Surrogate-model predictions

| Crystal | Space group | System | Functional | Remark | Result |
|---|---|---|---|---|---|
| 4H-SiC | - | complex of Au replacing a C atom and a C interstitial | estimated HSE06 | - | binding energy of the +3 complex 1.53 eV |
| monoclinic HfO2 | - | nearest-neighbor pair of interstitial C and In in place of one Hf atom | ML-predicted HSE06 | shallow levels aren't counted | transition level for -3/-4 relative to the VBM 5.52 eV |
| monoclinic ZrO2 | P21/c | extra Be atom between lattice sites and the O vacancy side by side | ML-predicted HSE06 | shallow levels aren't counted | -1/-2 charge-state transition energy above the VBM 5.13 eV |
| α-Al2O3 | R-3c | Sb_Al-F_i pair | ML-predicted HSE06 | shallow levels aren't counted | energy of the +1/-1 transition below the conduction band bottom 3.18 eV |
| c-Si | - | substitutional Ga on the Si site and F on the Si sublattice on neighbouring sites | ML-estimated HSE06 | - | binding energy for E_F pinned at the conduction band's bottom 0.85 eV |